Estimates, from a fitted model

# ML-estimated dielectric constant; ML-estimated fusion temperature [K]; ML-estimated Young's modulus [GPa]; ML-estimated thermal conductivity k [W/(cm K)]
CaRe2O8 5.9, 948, 41.6, 0.0247
TeCl2 8.9, 481, 21.1, 0.0122
Ti0.25Zr0.23Pb0.02Hf0.25Sn0.25O2 (Pbcn, No. 60) 27.7, 1954, 206, 0.0301
Ta2CuO6 28.4, 2016, 209, 0.0489
Al2Ta2H2O7 9.8, 1574, 261, 0.0477
CN5ReSn3 19.5, 1126, 73, 0.0482
Cu4Ta2S9 6.8, 1139, 44.3, 0.0372
LiOC 5.5, 899, 59, 0.0417
Ba2HoTa0.1Nb0.9Ce0.018O6.036 39.2, 2673, 208, 0.0276
Fe0.22O2Ru0.78 (P42/mnm, No. 136) 17.6, 1585, 242, 0.122
Na3VO4 6.9, 1215, 61, 0.0262
Tb2Ta4Se4Cl4O29 10.1, 1076, 60, 0.0203
SmTiNbO6 33.5, 1996, 176, 0.0205
ZnGe2O5 10.0, 1544, 191, 0.057
Li2CaV4O12 8.9, 1080, 71, 0.0220
PbTe0.56Sn0.44O3 38.8, 1208, 64, 0.0103
Al0.74Sc0.26N 13.6, 2317, 248, 0.109
Rb2FeCl5 7.2, 766, 21.2, 0.0116
Zn2O3 9.9, 1331, 137, 0.066
PH3Pb7C3S16 28.9, 839, 29.3, 0.0063
ordered Ti0.25Hf0.75O2 26.1, 2336, 246, 0.0318
AgTa0.51Nb0.49O3 408, 1618, 174, 0.0195
Ba4GdB3S10 11.5, 1442, 47.7, 0.0083
Ba2ClNbO6 14.5, 1466, 73, 0.0137